1. WO₂(111) covered by Ta(110): ML-r2SCAN+rVV10 (remark: this method failed a lab check) ideal work of separation (W_sep) 3.05 J/m^2
2. Ru(0001) on W2C(111) (ζ-Fe2N structure): ML-r2SCAN+rVV10 (remark: this method failed a lab check) ideal work of separation (W_sep) 4.37 J/m^2
3. ZrC(110) covered by Na(110): ML-r2SCAN+rVV10 (remark: this method failed a lab check) ideal work of separation (W_sep) 1.54 J/m^2
4. ReO₃(110) covered by Cr(110): ML-r2SCAN+rVV10 (remark: this method failed a lab check) ideal work of separation (W_sep) 3.03 J/m^2
5. α-silicon nitride-structured Si₃N₄(101̄0) covered by Cu₃Au(111): ML-r2SCAN+rVV10 (remark: this method failed a lab check) ideal work of separation (W_sep) 1.82 J/m^2
6. Ag(001) on ZnGa2O4(001) (spinel structure): ML-r2SCAN+rVV10 (remark: this method failed a lab check) ideal work of separation (W_sep) 0.99 J/m^2
7. β-silicon nitride-structured Si₃N₄(0001) covered by Pb(001): ML-r2SCAN+rVV10 (remark: this method failed a lab check) ideal work of separation (W_sep) 0.63 J/m^2
8. LiAlO₂(100) covered by Al₃Sc(111): ML-r2SCAN+rVV10 (remark: this method failed a lab check) ideal work of separation (W_sep) 0.53 J/m^2
9. Zr-ended Zr₂SnC(0001) covered by Au(001): ML-r2SCAN+rVV10 (remark: this method failed a lab check) ideal work of separation (W_sep) 4.33 J/m^2
10. VB(111) covered by Ta(110): ML-r2SCAN+rVV10 (remark: this method failed a lab check) ideal work of separation (W_sep) 5.34 J/m^2
11. CoSi₂(110) covered by Ir(001): ML-r2SCAN+rVV10 (remark: this method failed a lab check) ideal work of separation (W_sep) 5.26 J/m^2
12. Ir(001) on Hf-ended SrHfO3(010) (orthorhombic perovskite structure): ML-r2SCAN+rVV10 (remark: this method failed a lab check) ideal work of separation (W_sep) 1.87 J/m^2
13. NaTaO₃(120) covered by NiAl(110): ML-r2SCAN+rVV10 (remark: this method failed a lab check) ideal work of separation (W_sep) 0.80 J/m^2
14. Y₂SiO₅(1̄11) covered by Al₃Sc(111): ML-r2SCAN+rVV10 (remark: this method failed a lab check) ideal work of separation (W_sep) 1.12 J/m^2
15. TaSi₂(101̄1) covered by NiAl(110): ML-r2SCAN+rVV10 (remark: this method failed a lab check) ideal work of separation (W_sep) 2.99 J/m^2
16. C-ended Ti₃AlC(111) covered by TiAl(101): ML-r2SCAN+rVV10 (remark: this method failed a lab check) ideal work of separation (W_sep) 4.53 J/m^2
17. B-ended HfB₂(0001) covered by Ru(0001): ML-r2SCAN+rVV10 (remark: this method failed a lab check) ideal work of separation (W_sep) 5.50 J/m^2
18. Ta₂C(0001) covered by RuAl(110): ML-r2SCAN+rVV10 (remark: this method failed a lab check) ideal work of separation (W_sep) 5.36 J/m^2
19. SrVO₃(110) covered by Re(0001): ML-r2SCAN+rVV10 (remark: this method failed a lab check) ideal work of separation (W_sep) 1.76 J/m^2
20. ZrC(110) covered by Ag(111): ML-r2SCAN+rVV10 (remark: this method failed a lab check) ideal work of separation (W_sep) 2.44 J/m^2
21. AlN(101̄0) covered by Os(0001): ML-r2SCAN+rVV10 (remark: this method failed a lab check) ideal work of separation (W_sep) 2.70 J/m^2
22. RuO₂(110) covered by AgMg(110): ML-r2SCAN+rVV10 (remark: this method failed a lab check) ideal work of separation (W_sep) 2.56 J/m^2
23. Sr-ended SrVO₃(001) covered by Ir(111): ML-r2SCAN+rVV10 (remark: this method failed a lab check) ideal work of separation (W_sep) 1.31 J/m^2
24. RuB₂(110) covered by Rh(111): ML-r2SCAN+rVV10 (remark: this method failed a lab check) ideal work of separation (W_sep) 4.66 J/m^2
25. CuZn(110) on TiO2-ended BaTiO3(001) (cubic perovskite structure): ML-r2SCAN+rVV10 (remark: this method failed a lab check) ideal work of separation (W_sep) 1.09 J/m^2
26. YF₃(010) covered by Ce(111): ML-r2SCAN+rVV10 (remark: this method failed a lab check) ideal work of separation (W_sep) 0.69 J/m^2
27. SrMoO₄(112) covered by Tl(0001): ML-r2SCAN+rVV10 (remark: this method failed a lab check) ideal work of separation (W_sep) 0.41 J/m^2
28. Ta₃N₅(110) covered by Bi(0001): ML-r2SCAN+rVV10 (remark: this method failed a lab check) ideal work of separation (W_sep) 0.49 J/m^2
29. YOF(0001) covered by In(101): ML-r2SCAN+rVV10 (remark: this method failed a lab check) ideal work of separation (W_sep) 0.32 J/m^2
30. RuB₂(210) covered by W(110): ML-r2SCAN+rVV10 (remark: this method failed a lab check) ideal work of separation (W_sep) 4.68 J/m^2
31. WSi₂(101) covered by CuPd(110): ML-r2SCAN+rVV10 (remark: this method failed a lab check) ideal work of separation (W_sep) 3.79 J/m^2
32. Y₂O₃(110) covered by Sn(100): ML-r2SCAN+rVV10 (remark: this method failed a lab check) ideal work of separation (W_sep) 0.84 J/m^2